Surrogate-model predictions

formula	system	theory	binding energy (positive if they attract) (Fe_Be(-2) + Mg_Be(-2) → Fe_Be–Mg_Be(-4)) [eV]
wurtzite BeO	Mg at a Be site beside a Fe atom occupying a Be site	ML-predicted HSE06	-0.51